Surrogate-model predictions

crystal & space group & system & theory & remark & result \\
\hline
corundum (alumina) & - & complex formed by substitutional Cd on the Al site and substitutional Y on the Al site & surrogate HSE06 & shallow levels aren't counted & (+1/0) thermodynamic transition level above the valence band edge 0.59 eV \\
monoclinic hafnium oxide & - & complex formed by substitutional Nb on the Hf site and substitutional W on the Hf site & ML-estimated HSE06 & shallow levels aren't counted & (+1/0) thermodynamic transition level above the valence band edge 3.75 eV \\
wurtzite gallium nitride & - & complex formed by interstitial Co and interstitial H & surrogate HSE06 & shallow levels aren't counted & (+3/+2) thermodynamic transition level above the valence band edge 0.64 eV \\
diamond-cubic germanium & Fd$\bar{3}$m, #227 & complex formed by a substitutional Au impurity and a substitutional B impurity & ML-estimated HSE06 & - & binding energy E$_b$ ($\mathrm{Au_{Ge}}^{×}$ + $\mathrm{B_{Ge}}$′ + 2 h⁺ → ($\mathrm{Au_{Ge}}$–$\mathrm{B_{Ge}}$)$^{•}$, energy cost of separating the pair) 0.07 eV \\